A fitted model's guesses (not calculations):

NiTeO4 (P2/c), (21-1) surface, from the bulk band edges | ML-r²SCAN | ionization energy: 7.74 eV
monoclinic Cr2 Na3 Pu1 S6(2 0 1̄) (C2/m, No. 12), from the bulk band edges | ML-r²SCAN+rVV10 | ionization energy: 3.88 eV